Surrogate-model predictions

HfO2 (Pca2_1), Br_{O}–Al_{Hf} pair by surrogate HSE (remark: shallow levels aren't counted) -> ε(+3/+2) − E_v 0.56 eV
4H-SiC (P6_3mc), vanadium substituting for silicon neighboring tin substituting for silicon by ML-HSE -> pairing energy for Sn_{Si}^{0} + vanadium_{Si}^{+1} ⇌ (Sn_{Si}–vanadium_{Si})^{+1} (positive if bound) 0.12 eV
theta-Al2O3 (C2/m), Re on Al's site next to interstitial Cu by ML-estimated HSE -> pairing energy for Re_{Al}^{-1} + Cu_{i}^{-1} ⇌ (Re_{Al}–Cu_{i})^{-2} (positive if bound) 0.75 eV